Within ML-r²SCAN with HSE06 band edges, Nb vacancy in GaNbO4 (C2/m) (in the growth that favours it most) (remark: further charges may be stable) is found to have an E_f(q = 0, EF = E_VBM) of 6.30 eV. Within ML-r²SCAN with HSE06 band edges, Ti2Pd3 on 3C-SiC(001) (remark: this method failed a lab check) is found to have a Schottky barrier height for holes of 1.65 eV. Within ML-r²SCAN, RaTeO4 (Pbcn, No. 60) is found to have a sub-bandgap reflectance of 0.082. Within ML-r²SCAN+rVV10, amorphous Si90Fe10 oxynitride with 50% N (remark: a learned potential made the glass) is found to have an average distance between bonded atoms of 1.738 Å. Within ML-r²SCAN, Fe6AuRh5 (Immm, No. 71) is found to have a ferromagnetic stabilization energy relative to the lowest competing magnetic order of 48 meV per magnetic atom. Ba2SrUO6 (Fm-3m, No. 225) was studied in ML-r²SCAN with spin–orbit coupling, where its linear-in-k valence-band spin-splitting parameter equals 0.0000 eV Å. Within ML-r²SCAN+rVV10, C30H28Cu2N6O12 (P-1, No. 2) is found to have an electron DOS effective mass of 11.6 m_e. Within ML-r²SCAN, TiRh2In (Fm-3m, No. 225) is found to have a transverse contraction ratio of 0.393.